# Approximate values from a learned model for real and hypothetical materials (not calculations)

Q: What does ML-r2SCAN+rVV10 give for C10H13NO in Pbcm?
A: The effective mass of electrons is 4.2 m_e.